formula  symmetry  theory  room-temperature resistivity [μΩ cm]
rhombohedral La₄Y₇LuH₂₄  R3̄m, rhombohedral  ML-r2SCAN  43.3
LiZnSc2  Fm-3m  ML-PBEsol  37.1
cubic InSiHgN₂  I4̄3m, cubic  ML-r2SCAN  26.4
orthorhombic Mg₄AgGa₃  Pmma, orthorhombic  ML-r2SCAN  10.0